Compound  Space group  Functional  Largest thickness-shear coupling k² [%]
CdZn₂(BO₃)₂  P1  ML-r²SCAN  10.7
ZnAlON  Pmc2₁  ML-r²SCAN  7.0